{"formula": "ScCa3Te4", "sg": "I4/mmm, No. 139", "xc": "ML-r2SCAN+rVV10", "predicted band gap [eV]": 0.0}